| Formula | Symmetry | System | Theory | Remark | Acceptor ionization energy (1−/0) [eV] |
|---|---|---|---|---|---|
| Si2ON2 | Cmc21 | P on N's site | ML-r2SCAN with HSE06 band edges | further charges may be stable | 5.67 |
| Ca3Hf2Si4GeO17 | P-1 | interstitial O | ML-HSE06 | further charges may be stable | 2.73 |
| B₆HfO₁₈Sr₇ | R3̄, #148 | Ti_Hf | ML-r2SCAN with HSE06 band edges | further charges may be stable | 4.07 |
| (H3O)LiSO4 | Pna21 | N on O's site | ML-r2SCAN with HSE06 band edges | further charges may be stable | 2.20 |
| S₂Sn | R3̄m, #166 | Zn_Sn | ML-HSE06 | further charges may be stable | 1.15 |
| BaCu₆Ge₂S₈ | Pbcm, #57 | As_Ge | ML-r2SCAN with HSE06 band edges | further charges may be stable | 1.18 |
| YGaO3 | Pnma | N on O's site | ML-HSE06 | further charges may be stable | 2.32 |
| spinel O₄Rh₂Zn | - | Hᵢ | ML-r2SCAN with HSE06 band edges | further charges may be stable | 2.43 |